Machine-learning estimates, not calculations

rutile TiO2 (P42/mnm), B_Ti-Sc_Ti complex by ML-HSE06 → binding energy for B_Ti(-1) + Sc_Ti(-1) → B_Ti–Sc_Ti(-2) 0.06 eV
zinc-blende ZnS (F-43m), Cl on the S site next to substitutional La on the Zn sublattice by ML-estimated HSE06 → binding energy for Cl_S(+1) + La_Zn(+1) + 2 e⁻ → Cl_S–La_Zn(0) 0.1 eV
rutile GeO2 (P42/mnm), Sc substituting for Ge and the F-on-O substitution side by side by estimated HSE06 → energy lowering upon pairing, F_O(+1) + Sc_Ge(-1) → F_O–Sc_Ge(0) 0.83 eV
4H-SiC (P63mc), La on C's site next to Si on C's site by ML-predicted HSE06 → binding energy (positive if they attract) (La_C(+1) + Si_C(0) → La_C–Si_C(+1)) 0.83 eV
diamond cubic Si (Fd-3m), complex of antimony in place of one silicon atom and a Na_i interstitial by estimated HSE06 → energy lowering upon pairing, Sb_Si(+1) + Na_i(+1) → Sb_Si–Na_i(+2) -0.39 eV
MoS2 (P63/mmc), vanadium migration by the interstitial mechanism, bulk 2H, charge +1 by ML-estimated r2SCAN → migration barrier 1.19 eV
rock-salt MgO, interstitial Ni with As occupying one Mg site as its nearest neighbour by surrogate HSE06 → equilibrium binding energy at the valence band's top -3.74 eV
zinc-blende InP, interstitial Mn atoms in the +3 charge state by ML-predicted r2SCAN → migration barrier 1.24 eV
Hf0.5Zr0.5O2 in hafnia's polar orthorhombic form, with Hf and Zr in alternate (001) planes, C in place of one O atom next to Si substituting for Zr by estimated HSE06 → fixed-charge binding energy (q = -2) 1 eV
o-HfO2 (Pca21), complex of potassium in place of one hafnium atom and a Lu_Hf substitution by ML-estimated HSE06 → neutral complex dissociation energy 0.75 eV
zinc-blende GaSb (F-43m), Ag on Ga's site next to O on Sb's site by estimated HSE06 → binding energy for Ag_Ga(-1) + O_Sb(+1) → Ag_Ga–O_Sb(0) 1.03 eV
crystalline InGaZnO4, with Ga and Zn ordered in rows, extra O atom between lattice sites paired with substitutional Ge on the Ga site at nearest-neighbour distance by surrogate HSE06 → defect-pair binding energy for Ge_Ga(+1) + O_i(-2) → Ge_Ga–O_i(-1) 0.78 eV
alpha-quartz SiO2 (P3221), one Y atom in place of a host Si atom immediately neighbouring Ge substituting for Si by ML-predicted HSE06 → association energy for Ge_Si(0) + Y_Si(+2) → Ge_Si–Y_Si(+2) 0.28 eV
wurtzite AlN (P63mc), 1NN complex of one C atom in an interstitial position with substitutional Mg on the Al site by ML-predicted HSE06 → binding energy (attraction positive) for Mg_Al(-1) + C_i(+2) → Mg_Al–C_i(+1) 1.63 eV
zinc-blende GaAs, nearest-neighbor pair of an extra, interstitial H atom and a F_i interstitial by estimated HSE06 → binding energy with the Fermi level at the conduction band's bottom 0.07 eV
monoclinic ZrO2, 1NN complex of one Sr atom in place of a host Zr atom with the W_Zr substitutional defect by ML-HSE06 → complex binding energy for total charge +3 0.42 eV